Surrogate-model predictions

gallium antimonide, Cl dopant on a Sb site paired with a Te dopant on a Sb site (Cl_Sb–Te_Sb) by estimated HSE06 => binding energy for Cl_Sb (q = +2) + Te_Sb (q = +1) ⇌ (Cl_Sb–Te_Sb) (q = +3) (> 0 is attractive) -0.29 eV